These calculated values have been blurred a little, so none is exact.

The approximate r²SCAN+rVV10 with HSE06 band edges functional places the electron barrier from BiOCl into InOCl for the 2D heterostructure indium oxychloride/bismuth oxychloride at about 0.0 eV.
Applied to the CaCd2Sb2(0001)/Ba2ZnN2(101) heterojunction, approximate r²SCAN+rVV10 with HSE06 band edges gives the hole barrier from CaCd2Sb2 into Ba2ZnN2 as 0.30 eV.
Within the approximate DFT-HSE06 approximation, the barrier to migration along the (0 0 1) plane for La-vacancy-assisted migration of La-site Be in hexagonal La2O3 (q = -4) (remark: The guest and the vacancy have formal charges of one sign, so they may repel, and be kept together only by the definition) takes the value about 0.30 eV.
The table lists the approximate DFT-HSE06 pairing energy for neutral pair from neutral constituents (positive means attraction) for Si on In's site next to a vacancy of As in CuAu-I ordered InGaAs2 (P-4m2, an ordered alloy) (remark: the host may rearrange around Si_In–v_As(0)) as -0.4 eV.
Property: metastable transition level ε(+2/+1) measured down from the CBM; system: an O interstitial complexed with a Hf-on-Zr substitution in m-O2Zr; approximate DFT-HSE06 value: about 4.4 eV.
For reference, the approximate HSE06 + spin-orbit coupling electron barrier from In0.5Al0.5P into In0.125Al0.875As0.6875P0.3125 for the InAlP (In content 50%)–In0.125Al0.875As0.6875P0.3125 heterointerface, strained to GaAs (001) is -0.20 eV.
Note that the approximate PBE0 transition level ε(-3/-4) measured from the VBM for Mg on Al's site next to a vacancy of Al in wurtzite AlN (P63mc) (remark: Mg_Al–v_Al(-4) may not be converged; Mg_Al–v_Al can rearrange into a lower defect) is about 3.9 eV.
According to approximate r²SCAN+rVV10 with HSE06 band edges, the hole barrier from BeSe into Ca2Ga2O5 for the beryllium selenide (110)/Ca2Ga2O5(010) heterojunction equals about 1.43 eV.
The approximate r²SCAN (VASP, unrelaxed, cells: 2, k points: 2) result for the energy change on segregation from the bulk of P for Si in plane 3 (site 1, with 1 Ge and 3 Si as neighbours) at a contact of amorphous Ti0.50(Si,Ge)0.50 on Si0.5Ge0.5, wide sample 10 is about -0.49 eV.
For Bi_As at the Al0.5Ga0.5As/GaAs(001) interface (0.78 x 10^14 cm^-2), the energy of segregation to the interface from within GaAs at the approximate DFT-r2SCAN level of theory is -0.01 eV.
For a system consisting of Re on W's site next to a vacancy of W in 2H-WSe2 (P63/mmc) (remark: at or just beyond a band edge in HSE06), the approximate DFT-r2SCAN transition level ε(-2/-3) measured from the VBM is about 1.36 eV.
For a Sn-on-In substitution complexed with an Al-on-Ga substitution in GaInO4Zn (#10, alloy in an ordered configuration), the pairing energy for neutral pair from neutral constituents (positive means attraction) at the approximate DFT-HSE06 level of theory is 0.34 eV.
The approximate DFT-HSE06 data give the migration barrier for 3D percolation for Au diffusing interstitially in garnet Al5O12Y3 (q = +1) as 0.9 eV.
In this work, the energy change on moving the impurity from bulk silicon to the interface for Sb in place of Ge or Si at the interface of Si0.75Ge0.25 on Si(001) (0.84×10¹⁴ per cm²) (remark: the alloy is an ordered stand-in) at the approximate DFT-r2SCAN level is about -0.03 eV.
